compound	theory	remark	n-type barrier height [eV]
Ag3Sb/ZnO (000-1) interface	ML-r2SCAN with HSE06 band edges	this method failed a lab check	0.8
MgB2/Si (001) interface, with segregated Se	ML-r2SCAN with HSE06 band edges	this method failed a lab check	0.3
LaRh3/AlN (0001) interface	ML-r2SCAN with HSE06 band edges	this method failed a lab check	2.9
La2Sb on Si(111)	ML-r2SCAN with HSE06 band edges	this method failed a lab check	0.3